Machine-learning estimates, not calculations

Calculations on cubic TbHg(110) deposited on L12 ThRh<sub>3</sub>(111) with ML-predicted r²SCAN+rVV10 yield a work of separation of 3.05 J m⁻². Calculations on R32 Ni3S2(01-12) on Cmce Ga(001) with ML-predicted r²SCAN+rVV10 yield a work of separation of 2.48 J m⁻². Calculations on Pt(001) on ZrO2(100) (polar orthorhombic hafnia structure) with ML-predicted r²SCAN+rVV10 (remark: this method failed a lab check: a work of adhesion's change between two substrates) yield a work of separation of 1.47 J m⁻². Calculations on hexagonal HfB<sub>2</sub>(10-11) deposited on cubic GaSb(110) with ML-predicted r²SCAN+rVV10 (remark: this method failed a lab check: work of separation) yield a work of separation of 1.64 J m⁻².